Surrogate-model predictions

Task: estimate the estimated HSE06 result for Hf-site B neighboring Hf-site Zr in ferroelectric orthorhombic HfO₂.
Answer: pair binding energy (B_Hf (q = -1) + Zr_Hf (q = 0) -> (B_Hf-Zr_Hf) (q = -1), positive = bound) 0.1 eV